Surrogate-model predictions

At the estimated r2SCAN+rVV10 level, P63/mmc Na3Sb(10-10) on P63/mmc MoS2(0001) shows a work of separation of 0.4 J/m².